Estimates, from a fitted model

Columns: ML-estimated average atomic volume [Å³]; ML-estimated temperature of fusion [K]; ML-estimated formation enthalpy [eV atom⁻¹]; ML-estimated Debye temperature [K]
PrHSeO₅, 12.75, 1070, -1.98, 350
NiTa₃O₆ (Immm, No. 71), 11.25, 1932, -2.47, 390
La₃Ru₂S₈I, 22.7, 1539, -1.55, 260
Fe₂O, 11.04, 1463, -0.80, 360
Cs4Cr3Mo3O20, 18.57, 828, -1.98, 200
Ba₂V₂TeO₉, 16.06, 1384, -2.57, 280
TiScH₉Cl₂C₃O, 11.73, 553, -0.78, 310
Sr3LaMnCr0.95Al0.05O8, 13.18, 2094, -2.96, 430
Cu₂SmC₂O₆F₃, 11.75, 1131, -2.09, 390
Na₃BTa₂O₈, 12.25, 1471, -2.77, 390
CsBaCdBr3I2, 39.6, 802, -1.76, 110
NbCoGe₂, 14.66, 1581, -0.40, 420
EuH₁₂Pb₃N₃Cl₁₁, 17.68, 639, -0.98, 190
Nd₅Na₂GaO₁₁, 14.21, 1898, -3.19, 390
CuInMn₂S₄, 21.5, 1425, -0.81, 260
Hg4Ge3S9F2, 22.7, 862, -0.62, 180
Rb2TeMo3O12, 15.69, 991, -1.94, 260
RbSr₂BeB₃O₈, 12.94, 1437, -2.95, 390
AuOBr, 20.8, 643, -0.10, 160
CsPSF4, 20.8, 460, -2.56, 160
Sr2NiGe2O7, 14.71, 1862, -2.40, 400
Na₂Zn₃P₂Se₂O₁₅, 12.23, 1033, -1.81, 400
H₄C₆N₅O, 10.60, 370, 0.16, 240
KGdH₂S₂O₉, 12.39, 909, -2.10, 360